Crystal, Symmetry, Method, Result
Ge3NiSc2 (010), "Cm, monoclinic", ML-r2SCAN, electron work function 4.24 eV
AlO4P (111), "Fddd, orthorhombic", ML-r²SCAN+rVV10, surface energy per unit area 0.91 J/m2